Surrogate-model predictions

Pm-3m LaZn(110) on Fd-3m HfMo2(110) by estimated r2SCAN+rVV10 -> work of separation per unit area 3.3 J/m²
SrO-terminated strontium titanate (001)/vanadium (110) interface by estimated r2SCAN+rVV10 (remark: this method failed a lab check: a work of adhesion's change between two substrates) -> interface separation energy 1.44 J/m²
gold(III) oxide (010) covered by NdCd (110) by estimated r2SCAN+rVV10 (remark: this method failed a lab check: work of separation) -> work of separation per unit area 4.95 J/m²
tellurium dioxide (110) covered by vanadium (110) by estimated r2SCAN+rVV10 (remark: this method failed a lab check: work of separation) -> work of separation per unit area 4.65 J/m²
cobalt monosilicide (110) covered by copper germanium telluride (121) by estimated r2SCAN+rVV10 -> work of separation per unit area 1.38 J/m²
gold (100) covered by MnIr (112) by estimated r2SCAN+rVV10 -> work of separation per unit area 3.23 J/m²
I4/mmm MoSi2(001) on I4/mcm Fe2B(001) by estimated r2SCAN+rVV10 -> work of separation per unit area 4.61 J/m²
Cmcm ZrSi2(001) on Fm-3m Au(111) by estimated r2SCAN+rVV10 -> work of separation per unit area 2.53 J/m²